Machine-learning estimates, not calculations

formula, space group, case, method, remark, result
HfSiO4, I41/amd, Sr on Si's site next to a vacancy of O, estimated HSE06, shallow levels aren't counted, transition level below conduction band (0/-2) 2.24 eV
HfO2, "Pca21, orthorhombic", Hf monovacancy paired with substitutional W on the Hf site, surrogate HSE06, -, binding energy (positive if they attract) (Fermi level at the host's own trapped hole's level) 0.19 eV
alpha-Al2O3, R-3c, Hf on Al's site next to Sn on Al's site, estimated HSE06, -, binding energy (positive if they attract) (Hf_Al(-1) + Sn_Al(-1) → Hf_Al–Sn_Al(-2)) 1.22 eV
garnet Y3Al5O12, -, "O-vacancy-assisted migration of O-site Se, charge state +2", ML-estimated r2SCAN, -, migration barrier 2.13 eV
alpha-quartz GeO2, -, O monovacancy paired with substitutional C on the O site, surrogate HSE06, shallow levels aren't counted, transition level above valence band (+4/+2) 1.16 eV
4H-SiC, P63mc, Sn on Si's site next to a vacancy of Si, ML-predicted HSE06, -, binding energy (positive if they attract) (Sn_Si(0) + v_Si(0) → Sn_Si–v_Si(0)) 0.15 eV
HfZrO4, Pc, "W on Zr's site next to Zn on Zr's site, an ordered alloy", ML-estimated HSE06, -, binding energy (positive if they attract) (between neutral defects) 5.38 eV
α-SnO, "P4/nmm, tetragonal", substitutional Sc on the Sn site paired with substitutional In on the Sn site, surrogate HSE06, -, binding energy (positive if they attract) (In_Sn(-1) + Sc_Sn(-1) → In_Sn–Sc_Sn(-2)) -0.21 eV
zinc-blende InP, F-43m, F on P's site next to Ta on In's site, ML-HSE06, shallow levels aren't counted, transition level above valence band (+2/+1) 0.95 eV
AlN, -, Cl in an interstitial position paired with an Al monovacancy, estimated HSE06, -, binding energy (positive if they attract) (v_Al(-2) + Cl_i(+1) → v_Al–Cl_i(-1)) 4.17 eV
ZnO, -, substitutional C on the Zn site paired with substitutional Al on the Zn site, ML-estimated HSE06, -, binding energy (positive if they attract) (Al_Zn(+1) + C_Zn(+2) → Al_Zn–C_Zn(+3)) -0.64 eV
GaN, -, substitutional Y on the Ga site paired with substitutional C on the Ga site, ML-HSE06, shallow levels aren't counted, transition level above valence band (+2/+1) 0.35 eV
ZrSiO4, I41/amd, B on Zr's site next to Ti on Zr's site, surrogate HSE06, -, binding energy (positive if they attract) (B_Zr(+1) + Ti_Zr(0) → B_Zr–Ti_Zr(+1)) 0.26 eV
InGaZnO4, P2/m, "Ag on Ga's site next to Al on In's site, an ordered alloy", estimated HSE06, -, binding energy (positive if they attract) (between neutral defects) 0.34 eV
monoclinic ZrO2, -, substitutional Y on the Zr site paired with substitutional Se on the O site, surrogate HSE06, -, binding energy (positive if they attract) (Se_O(0) + Y_Zr(-1) → Se_O–Y_Zr(-1)) 0.13 eV
tetragonal SrTiO3, I4/mcm, Ca on Ti's site next to Fe on Ti's site, ML-predicted HSE06, shallow levels aren't counted, transition level above valence band (+2/+1) 0.37 eV
bixbyite In2O3, "Ia-3, cubic", substitutional S on the O site paired with substitutional Ca on the In site, ML-estimated HSE06, -, binding energy (positive if they attract) (Ca_In(-1) + S_O(+4) → Ca_In–S_O(+3)) 2.25 eV
Ge, -, Zn at a substitutional site paired with Bi at a substitutional site, ML-estimated HSE06, -, binding energy (positive if they attract) (Bi_Ge(+1) + Zn_Ge(-2) → Bi_Ge–Zn_Ge(-1)) 0.8 eV
GaAs, -, N in an interstitial position paired with Cr in an interstitial position, ML-estimated HSE06, -, binding energy (positive if they attract) (Cr_i(0) + N_i(-1) → Cr_i–N_i(-1)) 0.93 eV
cubic Sc2O3, -, substitutional Y on the Sc site paired with substitutional Si on the Sc site, ML-HSE06, -, binding energy (positive if they attract) (Si_Sc(-1) + Y_Sc(-2) → Si_Sc–Y_Sc(-3)) 0.31 eV
hexagonal La2O3, P-3m1, Ga on La's site next to interstitial Co, ML-estimated HSE06, shallow levels aren't counted, transition level above valence band (+1/0) 4.01 eV
Si, -, Si self-interstitial paired with Li in an interstitial position, ML-estimated HSE06, -, binding energy (positive if they attract) (Li_i(+1) + Si_i(+2) → Li_i–Si_i(+3)) -0.4 eV
beta-Ga2O3, "C2/m, monoclinic", Cl in an interstitial position paired with C in an interstitial position, surrogate HSE06, -, binding energy (positive if they attract) (Fermi level at the conduction band's bottom) 0.8 eV
h-BN, -, Cl in an interstitial position paired with substitutional Ti on the B site, ML-estimated HSE06, -, binding energy (positive if they attract) (Ti_B(+1) + Cl_i(+1) → Ti_B–Cl_i(+2)) -0.26 eV
anatase TiO2, "I41/amd, tetragonal", F in an interstitial position paired with C in an interstitial position, estimated HSE06, shallow levels aren't counted, transition level above valence band (+4/+3) 0.59 eV
MgO, Fm-3m, As on O's site next to interstitial Mn, ML-predicted HSE06, -, binding energy (positive if they attract) (Fermi level at the valence band's top) -3.08 eV
alpha-quartz SiO2, "P3221, trigonal", O self-interstitial paired with substitutional N on the O site, surrogate HSE06, -, binding energy (positive if they attract) (N_O(-1) + O_i(-2) → N_O–O_i(-3)) -1.53 eV
β-Si3N4, "P63/m, hexagonal", substitutional Ga on the Si site paired with substitutional Al on the Si site, ML-estimated HSE06, shallow levels aren't counted, transition level above valence band (0/-1) 0.65 eV
Cu2O, Pn-3m, "Sn migration by the interstitial mechanism, cuprite, charge +4", ML-estimated r2SCAN, -, migration barrier 1.01 eV
2H-WSe2, "P63/mmc, hexagonal", substitutional In on the W site paired with substitutional Ba on the W site, estimated HSE06, -, binding energy (positive if they attract) (Ba_W(-1) + In_W(-1) → Ba_W–In_W(-2)) 0.49 eV
ZnTe, -, "Mn_i diffusion, charge state +3", surrogate r2SCAN, -, migration barrier 0.84 eV